Estimated by a model fitted to DFT

formula  space group  system  theory  result
ZnS  F-43m  Hf migration by the interstitial mechanism, zinc-blende, charge +2  ML-HSE06  rate-limiting migration barrier 1.36 eV
SiC  P63mc  vacancy-assisted O on Si sites (with V_Si), q = +1, 4H  estimated r2SCAN  migration energy 7.17 eV
ZnTe  -  C_Te–V_Te complex with charge +2, zinc-blende  estimated r2SCAN  migration barrier 1.63 eV
β-Si3N4  -  Cd interstitial in the +2 charge state  surrogate r2SCAN  migration barrier 0.05 eV
Sc2O3  Ia-3  W_int in the +3 charge state, bixbyite  surrogate r2SCAN  energy barrier for diffusion (excluding formation) 2.33 eV
MoS2  -  Ta interstitial carrying total charge +1, bulk 2H  surrogate r2SCAN  migration enthalpy 1.49 eV
rutile GeO2  -  Se substituting O and migrating via a O vacancy carrying total charge 0  surrogate HSE06  migration barrier 3.93 eV
ZrO2  P21/c  Zn migration by the interstitial mechanism, monoclinic, charge 0  ML-predicted HSE06  rate-limiting migration barrier 2.22 eV
ZrSiO4  I41/amd  diffusing Bi interstitials [+5], zircon-type  surrogate r2SCAN  energy barrier for diffusion (excluding formation) 2.05 eV
orthorhombic YF3  -  Co atom at an interstitial site [+2]  ML-r2SCAN  migration barrier 1.74 eV
Si  -  diffusing I interstitials carrying total charge +1, diamond-cubic  ML-estimated r2SCAN  migration barrier 1.72 eV
SrTiO3  I4/mcm  vacancy-mediated F_O (V_O partner) in the +3 charge state, tetragonal  ML-estimated r2SCAN  migration barrier 0.63 eV
YOF  R-3m  Be on interstitial sites, q = +2, rhombohedral  estimated r2SCAN  migration enthalpy 1.13 eV
fluorite CaF2  -  K interstitial with charge +1  ML-predicted HSE06  migration barrier 2.16 eV
WS2  P63/mmc  Cl_int^-1, bulk 2H  surrogate HSE06  activation energy for migration 0.95 eV
In2O3  -  Mo(i) in charge state +2, bixbyite  ML-HSE06  hopping barrier for long-range diffusion 1.45 eV
wurtzite BeO  -  Pt atom at an interstitial site in the +2 charge state  ML-r2SCAN  migration enthalpy 1.4 eV
HfSiO4  I41/amd  Mn atom at an interstitial site, q = +2, zircon-type  surrogate r2SCAN  long-range migration barrier 0.41 eV
Pt  -  Zr substituting Pt and migrating via a Pt vacancy, fcc  ML-estimated r2SCAN  long-range migration barrier 1.56 eV
Ga2O3  C2/m  Au migration by the interstitial mechanism, β-phase, charge +3  surrogate r2SCAN  diffusion barrier 1.07 eV
GaAs  F-43m  +4 state of interstitially diffusing Ta, zinc-blende  ML-r2SCAN  migration barrier 1.96 eV
CdTe  F-43m  scandium migration by the vacancy mechanism, zinc-blende, on Cd's site, paired with a vacancy of Cd, charge -1  ML-r2SCAN  long-range migration barrier 1.21 eV
GaP  -  Si(i), q = 0, zinc-blende  estimated r2SCAN  diffusion barrier 0.76 eV
rhombohedral LiTaO3  -  interstitial Ar atom [0]  ML-estimated r2SCAN  migration barrier 0.91 eV